{"compound": "ZnSr₂O₃", "space_group": "Pnma, orthorhombic", "system": "Naᵢ defect, growth conditions most conducive to defect formation", "method": "ML-r2SCAN with HSE06 band edges", "remark": "further charges may be stable", "formation energy with Fermi level in mid gap [eV]": 1.93}
{"compound": "OsCoBa₃O₆", "space_group": "Cc, monoclinic", "method": "ML-r2SCAN+U", "hole mass [m_e]": 9.1}
{"compound": "monolayer MoSi2N4 on Ta(111)", "method": "ML-r2SCAN+rVV10", "unrelaxed work of separation [J/m²]": 0.61}
{"compound": "ScAl₃ (100)/BeO (101̄0)", "method": "ML-r2SCAN+rVV10 with HSE06 band edges", "remark": "this method failed a lab check", "electron barrier [eV]": 4.51}
{"compound": "Cd₂SeTe (110) covered by V₃Si", "method": "ML-r2SCAN meta-GGA", "interface energy [J/m²]": 1.13}
{"compound": "Ga₀.₄₃₇₅In₀.₅₆₂₅P/In₀.₃₁₂₅Al₀.₆₈₇₅As₀.₀₆₂₅P₀.₉₃₇₅ on Ge(110)", "method": "ML-HSE06+SOC", "remark": "this method failed a lab check", "hole barrier from the first layer into the second [eV]": 0.34}
{"compound": "Mn₃Nd₆GeSe₁₄", "space_group": "Fdd2, orthorhombic", "method": "ML-r2SCAN meta-GGA", "remark": "4f levels left out", "estimated band gap [eV]": 1.33}
{"compound": "VTaCu₄Li₂O₈", "space_group": "P4̄2m, tetragonal", "system": "(001) surface plane", "method": "ML-r2SCAN meta-GGA", "surface energy [J/m²]": 0.51}
{"compound": "Ga₂RhLa", "space_group": "Cmcm, orthorhombic", "system": "(021) surface plane", "method": "ML-r2SCAN meta-GGA", "surface energy [J/m²]": 1.13}
{"compound": "In (110)/HfN (100)", "method": "ML-r2SCAN+rVV10", "remark": "this method failed a lab check", "work of separation [J/m²]": 1.49}
{"compound": "amorphous silicon tantalum oxynitride (Ta/(Si+Ta) = 0.4, N/(N+O) = 0.1)", "method": "an ML model of a learned potential", "density [g/cm³]": 4.25}
{"compound": "Ge (100) covered by ZrRuSi", "method": "ML-r2SCAN meta-GGA", "interface energy [J/m²]": 0.89}
{"compound": "CaZrO₃/CaGe₀.₅Sn₀.₅O₃ on LaAl₀.₇₅Ga₀.₂₅O₃(001)", "method": "an ML model of a dielectric-dependent hybrid+SOC", "remark": "this method failed a lab check", "hole barrier from the first layer into the second [eV]": 0.33}
{"compound": "C₁₉H₁₂IYO", "space_group": "P1, triclinic", "method": "ML-r2SCAN+rVV10", "hole mass [m_e]": 6.4}
{"compound": "Ir₆WNb", "space_group": "P4/mmm, tetragonal", "method": "ML-r2SCAN meta-GGA", "resistivity at 300 K [μΩ cm]": 11.5}
{"compound": "V₂MgF₁₂", "space_group": "P1̄, triclinic", "system": "Mg vacancy hopping, ion charge: 2, path: the easiest", "method": "ML-r2SCAN+rVV10 on a learned potential's paths", "migration barrier [eV]": 1.59}
{"compound": "Zn₂IrLi", "space_group": "Fm3̄m, cubic", "system": "(221) surface plane", "method": "ML-r2SCAN meta-GGA", "surface energy [J/m²]": 1.37}
{"compound": "Zr2Ti5MoC8", "space_group": "C2/m", "method": "ML-r2SCAN meta-GGA", "energy of formation [eV per atom]": -0.86}
{"compound": "Ni", "space_group": "Im-3m", "system": "dilute Au solute", "method": "ML-r2SCAN meta-GGA", "heat of solution from its element [eV]": 0.92}
{"compound": "amorphous Te₀.₄₃S₀.₃₂Ga₀.₁₅As₀.₁", "method": "ML-r2SCAN+rVV10", "remark": "a learned potential made the glass", "formation energy [eV/atom]": -0.20}
{"compound": "Ga₀.₉₃₇₅Al₀.₀₆₂₅As/Ga₀.₆₂₅Al₀.₃₇₅As on InP(001)", "method": "ML-HSE06+SOC", "remark": "this method failed a lab check", "electron barrier from the first layer into the second [eV]": 0.30}
{"compound": "Sc₂O₂Se", "space_group": "I4/mmm, tetragonal", "method": "ML-r2SCAN meta-GGA", "mean electron mass [electron masses]": 1.27}
{"compound": "Sb3ScO6", "space_group": "Pnnm", "method": "ML-r2SCAN meta-GGA", "mean lattice thermal conductivity with one isotope of each element at 300 K by the Boltzmann equation in r2SCAN [W/(m K)]": 2.25}
{"compound": "Cu₅Pt₆Rh", "space_group": "Immm, orthorhombic", "system": "(101) surface plane", "method": "ML-r2SCAN meta-GGA", "surface energy [J/m²]": 1.86}
{"compound": "CdZn₉Be₂Se₁₂", "space_group": "I4̄m2, tetragonal", "method": "ML-r2SCAN+rVV10", "shear modulus [GPa]": 30.6}
{"compound": "Pd₄Sn₄TlTi₇S₂₄", "space_group": "P2/m, monoclinic", "system": "(111̄) surface plane", "method": "ML-r2SCAN meta-GGA", "work function [eV]": 5.40}
{"compound": "amorphous Si70Y30 oxynitride with 9% N", "method": "ML-r2SCAN meta-GGA", "remark": "a learned potential made the glass", "formation energy [eV/atom]": -2.98}
{"compound": "PdFeF₆", "space_group": "Immm, orthorhombic", "method": "ML-r2SCAN+U", "energy of formation [eV per atom]": -1.97}
{"compound": "Bi₂Te₂S", "space_group": "R3̄m, rhombohedral", "system": "N_S defect", "method": "ML-r2SCAN+rVV10 with HSE06 band edges", "remark": "further charges may be stable", "transition level above valence band (0/-1) [eV]": 0.00}
{"compound": "GaScMg₁₂Li₂O₁₆", "space_group": "Pmmm, orthorhombic", "method": "ML-r2SCAN+rVV10", "estimated band gap [eV]": 4.95}
{"compound": "amorphous S₀.₇₉Hf₀.₂₁", "method": "ML-r2SCAN with HSE06's shift", "remark": "a learned potential made the glass; this method failed a lab check", "estimated Tauc gap [eV]": 2.38}
{"compound": "Li3Mg3SbAs2", "space_group": "Imm2", "method": "ML-r2SCAN+rVV10", "hole mass [m_e]": 0.53}